Estimates, from a fitted model

Each compound, then its ML-estimated band gap [eV]
AsCu0.31Na0.69Se2: 1.52
Cs2Ge2Hg3S8: 2.80
YLiTe2: 1.91
Cs4P4In2Se15Pt2: 1.78
Mn0.75Sn0.25Ge3Te4 (space group R3m, rhombohedral): 0.68
As2I4O13: 3.38
Si0.91Ge0.09: 1.02
Al0.46Ga0.54CuSe2: 2.07
Li2ZnSiS4: 3.96
CdAl6P4H6Cl2: 3.18
BaZn0.9Ca0.1F4: 7.44
As1.9Sb0.1Te3S11: 1.89
ZnLuRbSe3: 2.54
ZnSrTeF: 2.29
La0.84Y0.16H3: 2.05
Si2.99Sn0.01N4: 5.11
Ca0.53La2.47Te4: 1.03
K2Li2Nd4Ta2O13: 4.68
Zn5Ge4O13: 4.64
GaAlTl2S4: 2.57
Nb2BaK2O7: 3.36
Cu0.6Ni0.4Rh2O4: 1.06
TlS3As: 2.00
Hg4K10Ge4S17: 2.80